crystal	symmetry	system	functional	remark	result
InFe2La6	Immm	-	ML-r2SCAN meta-GGA	-	plasma frequency 1.7 eV
amorphous Sb14Te61Se25	-	-	ML-r²SCAN+rVV10	a learned potential made the glass	formation energy 0.0 eV per atom
Mg5Rh2Pt	I4/mmm	-	ML-r²SCAN, quasi-harmonic to first order	-	mean linear thermal expansion coefficient at 300 K from r2SCAN 13 ppm/K
C12H8P4Pt	C2/c	-	ML-r²SCAN+rVV10	-	electron effective mass 2.0 m0
VAg3Te4(100) surface	P-43m	from the bulk band edges	ML-HSE06 hybrid DFT	-	IP 4.5 eV
amorphous (Nb2O5)0.515(SiO2)0.242(TeO2)0.242	-	-	ML-r²SCAN+rVV10	a learned potential made the glass	density 4.1 g/cm3
RhBaGe3(102) surface	P4/nmm	-	ML-r2SCAN meta-GGA	-	electron work function 3.5 eV
Sr22SiSnPd51	Pmmm	-	ML-r2SCAN meta-GGA	-	room-temperature resistivity 25 μΩ-cm
C4H12N4O6	C2/c	-	ML-HSE06 hybrid DFT	-	predicted energy gap 5.7 eV
PdGaAs	P-62m	-	ML-r2SCAN meta-GGA	-	room-temperature resistivity 42 μΩ-cm
trigonal BaZnO2 (10-10) grown on rhombohedral InSe (0001)	-	-	ML-r²SCAN+rVV10 with HSE06 band edges	-	band offset VBM(BaZnO2) − VBM(InSe) -0.5 eV
Fm-3m CaS(100) on P-3m1 Er2O2Se(01-11)	-	-	ML-r²SCAN+rVV10	this method failed a lab check	ideal work of separation 0.8 J m⁻²
TaCr2 on BP(001)	-	-	ML-r2SCAN meta-GGA	-	γ_int 1.4 J m⁻²
ML antimonene on a NiSi2 (110) electrode	-	-	ML-r²SCAN+rVV10 with HSE06 band edges	this method failed a lab check	electron injection barrier 0.8 eV
Ir2Ba2GeSi	P4mm	-	ML-r²SCAN+rVV10	-	plasma frequency 2.4 eV
Nb3Zr on amorphous SiO2	-	-	ML-r2SCAN meta-GGA	a learned potential made the glass; this method failed a lab check	effective work function of the metal on the dielectric 3.8 eV
MgCaO4	R-3	-	ML-r2SCAN meta-GGA	-	predicted energy gap 4.0 eV
Ti2RaO5	Pnma	at 300 kelvin	ML-r2SCAN meta-GGA	-	k_L (no isotope scattering) 4 W/(m·K)
Pt12Mn3Zr	P4/mmm	-	ML-r2SCAN meta-GGA	-	plasma frequency 4.4 eV
Ag2GeO3	P2_12_12_1	substitutional H on the Ge site	ML-r²SCAN with HSE06 band edges	further charges may be stable	(1+/0) CTL above the VBM 0.9 eV
a-SiO2/a-HfO2 (oxide layer: 75% Sm + 25% Nd)	-	-	ML-r2SCAN meta-GGA	a learned potential made the glass; this method failed a lab check; the HfO2 is largely crystalline	ΔV_T -0.52 V
Zn2AgLa	P4/mmm	-	ML-r2SCAN meta-GGA	-	bulk modulus B_0 66 GPa
Dy5Si3B	P6_3/mcm	-	ML-r2SCAN meta-GGA	-	room-temperature resistivity 183 μΩ-cm
amorphous La46Ge27Te27	-	-	ML-r2SCAN meta-GGA	a learned potential made the glass	total dielectric constant (electronic + ionic) 24
CdS0.0625Se0.625Te0.3125/GaSb heterojunction, coherently strained to (001)-oriented InP	-	-	ML-HSE06+SOC	this method failed a lab check	band offset VBM(CdS0.0625Se0.625Te0.3125) − VBM(GaSb) -1.1 eV
Ba3Bi5SbS13	P21	-	ML-r²SCAN+rVV10	-	electron effective mass 0.7 m0
Ni17La7	C2	-	ML-vdW-DF-cx	-	predicted energy gap 0.0 eV
MnNb2(211) surface	I4/mmm	-	ML-r2SCAN meta-GGA	-	electron work function 3.7 eV
Hf (0001) on OsB2 (110)	-	-	ML-r²SCAN+rVV10	this method failed a lab check	ideal work of separation 5.1 J m⁻²
HgCdTe2	I-42d	substitutional In on the Hg site	ML-HSE06 hybrid DFT	further charges may be stable	(0/1-) CTL above the VBM 1.0 eV
CaZrV2O8	C2/c	(010) surface	an ML model of the study of adsorption in HSE06 (starting from r²SCAN's structures)	-	E_ads of H2O (HSE06) -0.9 eV
RhGaCa2O6	P2_1/c	neutral O vacancy, O-rich growth conditions	ML-r2SCAN meta-GGA	-	formation enthalpy 2.3 eV